# Learned estimates of DFT results for known or invented materials

NdPS [Pnma, #62], interstitial H (H_{i}) / ML-r2SCAN with HSE06 band edges (remark: further charges may be stable; 4f levels left out) / (+/0) level relative to the valence band maximum 0.76 eV
amorphous Si83Y12Al5 oxide / ML-DFT (r2SCAN) (remark: a learned potential made the glass) / form. energy -3.02 eV atom⁻¹